Properties predicted by machine learning for possibly hypothetical materials (not calculations).

ML-r2SCAN run on Sc2C3N6 [R-3c], at 300 kelvin finished: median relaxation time of heat-carrying phonons = 4.1 ps
ML-r2SCAN run on Au7S10 [R32], at 300 K finished: median relaxation time of heat-carrying phonons = 32 ps
ML-r2SCAN+rVV10 run on Ga2AsPSe6O2 [P2_1/c], at 300 kelvin finished: median relaxation time of heat-carrying phonons = 10 ps
ML-r2SCAN run on BeKAs [P4/nmm], at 300 kelvin finished: median relaxation time of heat-carrying phonons = 8 ps
ML-r2SCAN run on Ti2SrO5 [P-1], at 300 kelvin finished: median relaxation time of heat-carrying phonons = 4.1 ps
ML-r2SCAN+U run on CrPdMg2O6 [P1], at 300 kelvin finished: median relaxation time of heat-carrying phonons = 12 ps
ML-r2SCAN+U run on Mn2TiO4 [Pnma], at 300 K finished: median relaxation time of heat-carrying phonons = 6 ps
ML-r2SCAN+rVV10 run on AgCsF2 [C2/c], at 300 kelvin finished: median relaxation time of heat-carrying phonons = 3.7 ps
ML-r2SCAN+rVV10 run on MoCdSe4 [P-6m2], at 300 kelvin finished: median relaxation time of heat-carrying phonons = 16 ps
ML-r2SCAN+rVV10 run on RaSrBe3Ag2As2P2 [P-3m1], at 300 K finished: median relaxation time of heat-carrying phonons = 8 ps
ML-r2SCAN+rVV10 run on In2BaAs2 [P2/m], at 300 kelvin finished: median relaxation time of heat-carrying phonons = 20 ps
ML-r2SCAN+U run on Nb2CrTlO7 [P2_1/c], at 300 kelvin finished: median relaxation time of heat-carrying phonons = 3.1 ps
ML-r2SCAN run on CrDy2O6 [P2_12_12_1], at 300 kelvin finished: median relaxation time of heat-carrying phonons = 9 ps
ML-r2SCAN+U run on VCrAsO6 [P4_2nm], at 300 kelvin finished: median relaxation time of heat-carrying phonons = 14 ps
ML-r2SCAN run on Sn4Cs2O9 [P6_3/m], at 300 kelvin finished: median relaxation time of heat-carrying phonons = 15 ps
ML-r2SCAN run on Sr3CoPtO6 [R-3], at 300 K finished: median relaxation time of heat-carrying phonons = 6 ps
ML-r2SCAN run on Cd10O26P6 [P-3], at 300 kelvin finished: median relaxation time of heat-carrying phonons = 5 ps
ML-r2SCAN run on CdCaO2 [P-4m2], at 300 K finished: median relaxation time of heat-carrying phonons = 16 ps
ML-r2SCAN run on Mg2ScTaO6 [Cmcm], at 300 K finished: median relaxation time of heat-carrying phonons = 13 ps
ML-r2SCAN+rVV10 run on CdSb2Te4 [R-3m], at 300 kelvin finished: median relaxation time of heat-carrying phonons = 6 ps
ML-r2SCAN run on CuY2NaS4 [Cmcm], at 300 kelvin finished: median relaxation time of heat-carrying phonons = 10 ps
ML-r2SCAN+U run on VSnFeO6 [P4_2nm], at 300 kelvin finished: median relaxation time of heat-carrying phonons = 3.8 ps
ML-r2SCAN run on WLi6N4 [P4_2/nmc], at 300 kelvin finished: median relaxation time of heat-carrying phonons = 14 ps
ML-r2SCAN run on AlK3O3 [C2/m], at 300 kelvin finished: median relaxation time of heat-carrying phonons = 1.9 ps